README: all listed values are machine-learned estimates of what the stated method would give and should not be cited as calculations or measurements. Some random noise has been added.

In the estimated r2SCAN description of substitutional Bi located at the SiGe(110)/ScGa (relaxed from COD 2310243) boundary (remark: an idealized interface), the segregation energy (energy change on moving the dopant from inside the semiconductor to its most stable interface site) is about -1.4 eV.
Estimated HSE06 capture energy (drop in energy on adding one neutral interstitial to the neutral cluster) for the Na_i defect bound to the vacancy-centred Sb2V cluster in silicon: about 2.20 eV.
The short answer is that the estimated HSE06 neutral binding energy (referenced to the two isolated neutral defects, positive if pairing is favoured) for one B atom in an interstitial position and Pt on the Ga sublattice in adjacent positions in the InGaZnO4 lattice is 2.7 eV.
Applied to the interface between In(101) and tungsten carbide-type TaN(10-10) containing Zr at a dose of 7.1e14 cm^-2 (remark: this method has passed no lab check, and failed one on pairs that react), estimated r2SCAN+rVV10 gives the work of separation (relaxed, with the impurity staying on whichever surface gives the lower energy) as 3.0 J/m².
When an interface holding 0.56 ML of B between RuAl(110) and CrB-type TaB(111) (remark: this method has passed no lab check, and failed one on pairs that react) is treated with estimated r2SCAN+rVV10, the relaxed work of adhesion is 4.1 J/m2.
For SiGe, ordered as zinc blende (the real alloy is random) with an interstitial W atom sitting right next to the Be-on-Ge substitution, the estimated HSE06 pair binding energy (neutral charge states, negative if unbound) is 1.6 eV.
For Bi on the Sr sublattice with a single N interstitial as its nearest neighbour in tetragonal SrTiO3, we find the estimated HSE06 pair binding strength (energy by which the neutral pair lies below its separate neutral constituents) to be 3.08 eV.
The relaxed separation energy per unit area for the interface between Ru(0001) and HfO2(111) (baddeleyite structure) containing Ti at 4.1 atoms per nm² (remark: not checked against measurements), according to estimated r2SCAN, is 1.3 J/m2.
At the estimated HSE06 level, the pair binding energy for the first-neighbour pair formed by a vacancy on the Sn sublattice and one Pt atom in place of a host Sn atom in SnO (P4/nmm) (remark: all defects neutral) is about 0.1 eV.
Next is an extra Li atom between lattice sites in the interfacial region of Mo3Ge/Si(001) (remark: an idealized interface), where estimated r2SCAN puts the segregation energy (minimum dopant energy over interface sites minus its energy within the semiconductor) at about -0.81 eV.
Here the binding energy for a complex of the Bi-on-Ge substitution and interstitial Ru at nearest-neighbour separation in SiGe, ordered as zinc blende (the real alloy is random) (remark: all defects neutral) is given by estimated HSE06 as 0.4 eV.
The pair binding energy (neutral charge states, negative if unbound) that estimated HSE06 assigns to Ta at an interstitial site and Br substituting for N in adjacent positions in the cubic BN lattice is about 0.5 eV.
Q: What is the estimated r2SCAN interfacial segregation energy for an extra F atom between lattice sites at the Si(001) face beneath a layer of amorphous TiO2 (remark: an idealized interface; a learned potential made the glass)? A: about -2.37 eV.
The estimated r2SCAN number for the work of separation (relaxed, with the impurity staying on whichever surface gives the lower energy) of the W(110)/MgO(001) (rock salt structure) boundary decorated with O at a dose of 4.5e14 cm^-2 (remark: not checked against measurements) is 0.6 J/m².
